Rough figures, taken from calculations and perturbed at random

approximate HSE06 run on polar orthorhombic HfO2, nearest-neighbour pair of substitutional Mg on the Hf site and substitutional La on the Hf site finished: -1/-3 level, VBM-referenced = 1.84 eV